Machine-learning estimates, not calculations

estimated HSE06 gives B on Hf's site next to Ti on Hf's site in HfO2 in Pca21 (remark: shallow levels aren't counted) a transition level (3−/4−) above E_v of 5.62 eV.
ML-estimated HSE06 gives the complex formed by a substitutional Li impurity at the Al site and a substitutional C impurity at the O site in alpha-Al2O3 (remark: shallow levels aren't counted) a transition level (3−/4−) above E_v of 5.56 eV.
estimated HSE06 gives the complex formed by a substitutional In impurity at the Ge site and a substitutional Ag impurity at the Ge site in rutile GeO2 (remark: shallow levels aren't counted) a double acceptor level (−/2−) above E_v of 1.34 eV.